Compound & Functional & Remark & Conduction band offset of SrHfO3 with respect to PbZrO3 [eV] \\
\hline
interface of PbZrO3 with SrHfO3, coherently strained to (001)-oriented BiScO3 & an ML model of a dielectric-dependent hybrid+SOC & this method failed a lab check & 1.73 \\